Compound	Space group	System	Functional	Remark	Result
Al0.85Sc0.15O1.5 glass	-	-	ML-r²SCAN+rVV10	a learned potential made the glass	formation energy E_f -3.32 eV per atom
La2O3-HfO2-TeO2-PbO glass (26.4 mol% HfO2, 12.4 mol% TeO2 and 6.2 mol% PbO, balance La2O3)	-	-	ML-r²SCAN with HSE06's shift	a learned potential made the glass; this method failed a lab check	predicted Tauc-plot optical bandgap 4.03 eV
Cu	Pm-3n	dilute Sn solute	ML-r2SCAN	-	solution energy referenced to the solute's elemental chemical potential 0.53 eV
Ba2GeO4	No. 70	(001)-oriented surface, from the bulk band edges	ML-HSE06	-	valence band maximum below the vacuum level 6.60 eV
LiNbO3 (11−20)–Pd (111) interface	-	-	ML-r²SCAN+rVV10	this method failed a lab check	interface separation energy 1.08 J/m2
Cs2(N3)Cl	No. 127	-	ML-r²SCAN+rVV10	-	effective mass of a hole (m*h) 3.4 m₀
Ru (10-10)/InGaZnO4 (11-20)	-	-	ML-r²SCAN+rVV10 with HSE06 band edges	this method failed a lab check	n-SBH 0.20 eV
Tl3ErO6	No. 36	(110)-oriented surface, from the bulk band edges	ML-r2SCAN	4f levels left out	valence band maximum below the vacuum level 6.10 eV
Ca2RhGe3	P63/mmc	-	ML-r2SCAN	-	predicted VBM–CBM gap 0.00 eV
K3Nd(BO3)2	No. 164	-	ML-HSE06	4f levels left out	predicted VBM–CBM gap 4.52 eV
KAuCd2	No. 160	(11-20)-oriented surface	ML-r2SCAN	-	WF 3.15 eV
W4SiTe8	F-43m	-	ML-r²SCAN+rVV10	-	compression modulus 75 GPa